Machine-learning estimates for materials that may not exist (not first-principles results)

[ML-DFT (r2SCAN)] monoclinic copper bismuth oxide (Cu4Bi2O) in P21/m, monoclinic: estimated energy gap = 0.00 eV
[ML-DFT (r2SCAN)] orthorhombic Ta-V-Al compound Ta2V3Al in Fmmm, orthorhombic: estimated energy gap = 0.00 eV
[ML-DFT (r2SCAN)] monoclinic Hf-Ta-V-Ni compound Hf2Ta4VNi6 in Cm, monoclinic: estimated energy gap = 0.00 eV
[ML-DFT (r2SCAN)] monoclinic rubidium indium lutetium phosphide (Rb4In3LuP4) in Pm, monoclinic: estimated energy gap = 0.73 eV